* a-(La₂O₃)₀.₅₅(Ta₂O₅)₀.₂₅₂(ZrO₂)₀.₁₉₈: ML-r2SCAN+rVV10 (remark: a learned potential made the glass) mass density 6.8 g/cm3
* amorphous Sn36Si34Se30 oxide: ML-r2SCAN+rVV10 (remark: a learned potential made the glass) mass density 4.2 g/cm3
* a-(Li₂O)₀.₆₂₇(HfO₂)₀.₃₀₅(Nb₂O₅)₀.₀₆₈: ML-r2SCAN+rVV10 (remark: a learned potential made the glass) mass density 4.6 g/cm3
* a-(SnO₂)₀.₈₄₄(Ga₂O₃)₀.₁₅₆: ML-r2SCAN+rVV10 (remark: a learned potential made the glass) mass density 6.3 g/cm3
* glassy Zr0.89Mg0.08Sr0.03O1.72N0.11: ML-r2SCAN+rVV10 (remark: a learned potential made the glass) mass density 5.3 g/cm3
* a-(Al₂O₃)₀.₄₉₃(BaO)₀.₃₂₈(ZrO₂)₀.₁₇₉: ML-r2SCAN+rVV10 (remark: a learned potential made the glass) mass density 4.0 g/cm3
* amorphous W29Ni20B51: ML-r2SCAN (remark: a learned potential made the glass) mass density 11.8 g/cm3
* a-(TiO₂)₀.₉₀₁(Al₂O₃)₀.₀₆₆(P₂O₅)₀.₀₃₃: ML-r2SCAN+rVV10 (remark: a learned potential made the glass) mass density 3.7 g/cm3
* glassy SiO2-Al2O3-CaO (molar ratio 84.8:8.7:6.5): ML-r2SCAN+rVV10 (remark: a learned potential made the glass) mass density 2.3 g/cm3
* amorphous Si68B21Al11 oxynitride with 41% N: ML-r2SCAN+rVV10 (remark: a learned potential made the glass) mass density 2.5 g/cm3
* a-(In₂O₃)₀.₆₀₂(Ga₂O₃)₀.₀₉₃(SnO₂)₀.₁₆₉(ZnO)₀.₁₃₆: ML-r2SCAN+rVV10 (remark: a learned potential made the glass) mass density 6.6 g/cm3
* a-Ge₂₀Sb₂₆Te₅₄ (at.%): ML-r2SCAN+rVV10 (remark: a learned potential made the glass) mass density 5.7 g/cm3
* a-(SnO₂)₀.₈₀₂(Al₂O₃)₀.₁₃(SiO₂)₀.₀₆₈: ML-r2SCAN+rVV10 (remark: a learned potential made the glass) mass density 5.8 g/cm3
* Fe₅₅Ta₂₇Mg₁₈ metallic glass (at.%): ML-r2SCAN (remark: a learned potential made the glass) mass density 9.4 g/cm3
* a-Ta₈₄N₁₆ (at.%): ML-r2SCAN (remark: a learned potential made the glass) mass density 15.5 g/cm3
* a-Ge₂₉Se₇₁ (at.%): ML-r2SCAN+rVV10 (remark: a learned potential made the glass) mass density 4.1 g/cm3
* a-Al₃₄Se₄₁S₂₅ (at.%): ML-r2SCAN+rVV10 (remark: a learned potential made the glass) mass density 3.4 g/cm3
* a-Ga₁₀Se₇₈S₁₂ (at.%): ML-r2SCAN+rVV10 (remark: a learned potential made the glass) mass density 4.1 g/cm3
* amorphous Si48Zn43Sc9 oxide: ML-r2SCAN+rVV10 (remark: a learned potential made the glass) mass density 3.6 g/cm3
* amorphous Si65Ta29Ca6 oxide: ML-r2SCAN+rVV10 (remark: a learned potential made the glass) mass density 3.9 g/cm3
* a-(TiO₂)₀.₇₉(ZrO₂)₀.₂₁: ML-r2SCAN+rVV10 (remark: a learned potential made the glass) mass density 4.3 g/cm3
* a-(Ga₂O₃)₀.₈₆₉(ZnO)₀.₁₃₁: ML-r2SCAN+rVV10 (remark: a learned potential made the glass) mass density 5.2 g/cm3
* amorphous Zr82Zn11Te4Nb3 oxide: ML-r2SCAN+rVV10 (remark: a learned potential made the glass) mass density 5.5 g/cm3
* a-(TiO₂)₀.₆₁₈(Lu₂O₃)₀.₂₁₂(ZrO₂)₀.₁₇: ML-r2SCAN+rVV10 (remark: a learned potential made the glass) mass density 6.1 g/cm3